Formula  Symmetry  Theory  Predicted minimum direct energy gap [eV]
Tl4Te3SCl4O8  P2_1/m, no. 11  ML-r2SCAN+rVV10  3.11
ZnMg3Hf4O12  Pm, no. 6  ML-HSE  5.79
AgK2PaSe4  P2/m, no. 10  ML-r²SCAN  0.79
HfZr3Te2S6  Cm, no. 8  ML-GW (G₀W₀@r2SCAN)  1.41